Estimated by a model fitted to DFT

| crystal | theory | remark | result |
|---|---|---|---|
| cubic ZrOS(110) grown on monoclinic Gd3BiO3(100) | ML-predicted r2SCAN+rVV10 | - | separation work 1.58 J m⁻² |
| hexagonal Zr(0001) grown on pyrite-type PdAs2(110) | ML-predicted r2SCAN+rVV10 | - | separation work 3.42 J m⁻² |
| orthorhombic Cu3Sn(100) grown on hexagonal Mg(0001) | ML-predicted r2SCAN+rVV10 | - | separation work 1.65 J m⁻² |
| hexagonal Zr3Al3C5(0001) grown on fcc Co(111) | ML-predicted r2SCAN+rVV10 | - | separation work 3.44 J m⁻² |
| orthorhombic Ir2Si(010) grown on cubic ZrMo2(100) | ML-predicted r2SCAN+rVV10 | - | separation work 4.74 J m⁻² |
| tetragonal Zr2Si(001) grown on orthorhombic AuSn4(010) | ML-predicted r2SCAN+rVV10 | - | separation work 3.02 J m⁻² |
| C15 YPt2(110) grown on cubic TiW(110) [bcc (110)] | ML-predicted r2SCAN+rVV10 | - | separation work 4.25 J m⁻² |
| antiperovskite Ti3InN(111) grown on cubic InP(110) | ML-predicted r2SCAN+rVV10 | this method failed a lab check: work of separation | separation work 2.35 J m⁻² |
| B2 YAg(111) grown on orthorhombic SrCO3(100) | ML-predicted r2SCAN+rVV10 | this method failed a lab check: work of separation | separation work 1.45 J m⁻² |
| rhombohedral Ni3Se2(10-11) grown on orthorhombic Ba3P4(110) | ML-predicted r2SCAN+rVV10 | this method failed a lab check: work of separation | separation work 0.95 J m⁻² |
| Im-3m Cr(110) on Fd-3m ZnCr2O4(110) | ML-predicted r2SCAN+rVV10 | this method failed a lab check: work of separation | separation work 2.45 J m⁻² |
| Pt(111)/Si-ended CoSi(111) | ML-predicted r2SCAN+rVV10 | this method has passed no lab check, and failed one on pairs that react | ideal work of separation (W_sep) 3.99 J m⁻² |
| Cu(111)/SnO(001) | ML-predicted r2SCAN+rVV10 | this method failed a lab check: a work of adhesion's change between two substrates | ideal work of separation (W_sep) 1.31 J m⁻² |
| hexagonal Ru7B3(11-20) grown on rock-salt NdTe(100) | ML-predicted r2SCAN+rVV10 | - | separation work 2.71 J m⁻² |
| Fm-3m SrO(100) on I-42d CuAlS2(110) | ML-predicted r2SCAN+rVV10 | - | separation work 0.95 J m⁻² |
| W(110)/BaO(110) | ML-predicted r2SCAN+rVV10 | this method failed a lab check: a work of adhesion's change between two substrates | ideal work of separation (W_sep) 1.61 J m⁻² |